Values estimated by a neural network for possibly hypothetical materials (not simulated directly)

According to ML-DD-RSH-CAM, Ca vacancy in Ca2TiO3F2 in P4/nmm (remark: further charges may be stable) has an acceptor level (0/-1) above Ev of 1.82 eV.
At the ML-r2SCAN+rVV10 on a learned potential's paths level, sulfur diffusion via vacancies in In1 S3 Sb1 in Pnma (ion charge: -2, path: the easiest) shows a migration barrier Em of 0.80 eV.
According to ML-r2SCAN+U, Ir1 Mn2 O6 in P42/mnm has an enthalpy of formation of -1.59 eV per atom.
At the ML-HSE06 with spin–orbit coupling level, In0.1875Al0.8125As0.625P0.375/Ge0.96875Sn0.03125 on Al0.125Ga0.875As(001) (remark: this method failed a lab check) shows a valence band offset (In0.1875Al0.8125As0.625P0.375 relative to Ge0.96875Sn0.03125) of -1.28 eV.